Estimates, from a fitted model

Columns: ML-estimated high-frequency dielectric constant; ML-estimated shear modulus [GPa]
C2N4NaSc = 3.8 27.3
Sr2Ca2Fe12O22 = 5.1 60
Ba3Bi2Cu2Se8 = 10 21.6
K3LuS8V2 = 4.8 11.0
Ba2Sr2Fe12O22 (R-3m) = 4.7 48.4
Co2O11Se2Ti2 = 4.0 40.2
MgGeAs2 = 10 27.4
Lu0.78Pr0.22VO4 = 4.0 50
Mg0.9Zn0.1SiP2 = 7.7 36.5
Fe0.23Cr1.77O3 (R-3c) = 5.9 104
AlBN2 (P6_3mc) = 4.3 184
Sm2Zn0.2Ni0.8O4 = 4.4 66
Gd2.19Sc1.81S6 = 7.3 38.3
Al0.23C0.02In0.15Ga0.6N = 4.9 98
KNbO9Si3 = 2.8 42.7
Tb3S7 = 7.9 43.6